Estimates, from a fitted model

Columns: ML-estimated formation enthalpy [eV/atom]; ML-estimated Debye θ [kelvin]
Li₂HfAl₂Si₄Se₁₄, -0.91 222
NaGe₃, -0.08 267
PCl₅ (Pbcm), -0.75 159
AgPrF₄, -3.25 282
TlSb2, -0.03 133
RbCa0.94Tm0.06I3, -1.81 126
Li₃IO, -1.77 349
CF2, -1.39 173
Rb₃N, 0.08 103
SiS, -0.59 334
RuHg, 0.27 237
Cs2Rb2NaScCl8, -2.33 188
GdSe₃Yb, -2.02 209
Lu4Ti3O12, -3.63 465
Sb₂Cu₅F₂₁, -2.08 288
Ni₀.₉₂Cu₀.₀₈H₂SO₅ (C2/c), -1.38 457